Predictions of a model fitted to DFT for materials that may not exist (not calculations).

In0.375Ga0.625As/Zn0.125Mg0.875S heterojunction, coherently strained to (001)-oriented GaAs
functional: ML-HSE06 + SOC
remark: this method failed a lab check
electron barrier from the first layer into the second: 0.85 eV

(Ta2O5)0.437(Nb2O5)0.244(BaO)0.319 glass
functional: ML-r²SCAN+rVV10
remark: a learned potential made the glass
density: 6.29 g/cm³

Zr4Cr3Se3O2 (Fmmm, no. 69)
functional: ML-r²SCAN+rVV10
shear modulus: 62 GPa

copper magnesium palladium oxide (CuMgPdO4) (Imma, no. 74), evaluated at temperature T = 300 K
functional: ML-DFT-r2SCAN
isotopically pure lattice thermal conductivity: 28.7 W/(m K)

barium titanate/yttrium scandate heterojunction, coherently strained to (001)-oriented Ba0.5Pb0.5SnO3
functional: an ML model of a dielectric-dependent hybrid + SOC
remark: this method failed a lab check
electron barrier from the first layer into the second: 2.95 eV

Fr4As3Au4S (Amm2, no. 38)
functional: ML-DFT-r2SCAN
static dielectric constant: 10.3

hafnium oxide (HfO2) (P21/c, no. 14), Nb on the Hf site (Nb_Hf), in the growth limit that most favours this defect
functional: ML-r²SCAN with HSE06 band edges
remark: further charges may be stable
formation energy with Fermi level in mid gap: 0.23 eV

Ba8Ti3Nb3Ga2Ag16 (Cmmm, no. 65)
functional: ML-DFT-r2SCAN
plasma frequency: 2.02 eV

film of rhombohedral Ba2BiSbO6 (10-11) on tetragonal zinc germanium arsenide (110)
functional: ML-r²SCAN+rVV10
remark: this method failed a lab check
work of separation: 0.72 J/m²

(ZrO2)0.503(HfO2)0.299(Nb2O5)0.126(Al2O3)0.072 glass
functional: ML-r²SCAN+rVV10
remark: a learned potential made the glass
density: 6.09 g/cm³

La2Ni3 on H-terminated diamond(111)
functional: ML-DFT-r2SCAN
interface energy: -0.22 J/m²

AgAu on amorphous HfSiO4
functional: ML-DFT-r2SCAN
remark: a learned potential made the glass; this method failed a lab check
effective work function: 4.49 eV